Estimates for ideal, clean interfaces

With ML-r2SCAN+rVV10, we obtain for a film of α-Ta(100) on monoclinic Ni3Sn4(20-1) an interfacial work of separation of 3.56 J/m².
Calculations on a film of tetragonal Sn(101) on α2-Ti3Al(0001) with ML-r2SCAN+rVV10 yield an interfacial work of separation of 2.78 J/m².